Surrogate-model predictions (not first-principles results)

1. CrPd₆Al (space group P4/mmm, #123): ML-r²SCAN predicted electronic band gap 0.0 eV
2. Cu₄Hf₂YWOs₈ (space group P4/mmm, #123): ML-r²SCAN predicted electronic band gap 0.0 eV
3. Be₇B₂N₃ (space group P6₃mc, #186): ML-r2SCANh predicted electronic band gap 0.3 eV
4. Ba3SrIn2Si6Rh12 (space group Imma): ML-r²SCAN predicted electronic band gap 0.0 eV